intermetallic LaCuZn [P6̄m2, #187]
functional: ML-r²SCAN
plasma frequency ω_p: 4.62 eV